{"formula": "InP0.625Sb0.375/AlSb on GaSb(001)", "xc": "ML-HSE06 + spin-orbit coupling", "remark": "this method failed a lab check", "valence-band offset (InP0.625Sb0.375 minus AlSb) [eV]": 0.0}
{"formula": "ML α-In2Se3 (octahedral In down) contacted by Ru(10-10)", "xc": "ML-r2SCAN+rVV10", "ideal work of separation (unrelaxed) [J/m²]": 4.0}
{"formula": "a-Si-H (32 at.% H, balance Si, density 2.564 g/cm³)", "xc": "ML-r2SCAN+rVV10", "remark": "a learned potential made the glass", "modulus of elasticity [GPa]": 125}
{"formula": "GeSi2As3", "sg": "C2/m", "case": "point defect N_As", "xc": "ML-r2SCAN+rVV10 with HSE06 band edges", "remark": "further charges may be stable", "(0/-) acceptor level above the valence band [eV]": 1.1}
{"formula": "Pnma Sr3GeO(100) on P63/mmc BN(0001)", "xc": "ML-r2SCAN+rVV10 with HSE06 band edges", "valence-band offset (Sr3GeO minus BN) [eV]": 4.9}
{"formula": "P-3m1 SrZn2As2(0001) on I41/amd TbVO4(110)", "xc": "ML-r2SCAN+rVV10 with HSE06 band edges", "remark": "4f levels left out", "valence-band offset (SrZn2As2 minus TbVO4) [eV]": 4.2}
{"formula": "ErMoO4H", "sg": "P21/c", "xc": "ML-r2SCAN", "electron band mass [m_e]": 4}
{"formula": "FeZn16Al9Nb6Tm6", "sg": "P3m1", "xc": "ML-r2SCAN, quasi-harmonic to first order", "average linear CTE at room temperature (r2SCAN) [ppm/°C]": 11}
{"formula": "AlZn2Rh4Ti", "sg": "P4/mmm", "xc": "ML-r2SCAN", "Drude plasma energy ħΩ_p [eV]": 4.1}
{"formula": "YIn/SiGe(100) contact", "xc": "ML-r2SCAN with HSE06 band edges", "remark": "this method failed a lab check", "Ec − EF at the interface [eV]": 0.3}
{"formula": "Lu3GdSi4O14", "sg": "C2/m", "case": "temperature: 300", "xc": "ML-r2SCAN", "r2SCAN-BTE orientationally averaged lattice thermal conductivity at room temperature in the isotopically pure limit [W/m-K]": 4}
{"formula": "MgSSe (Se content 43.75%)/Zn0.3125Cd0.6875S0.75Se0.25, strained to ZnTe (001)", "xc": "ML-HSE06 + spin-orbit coupling", "remark": "this method failed a lab check", "valence-band offset (MgS0.5625Se0.4375 minus Zn0.3125Cd0.6875S0.75Se0.25) [eV]": -0.7}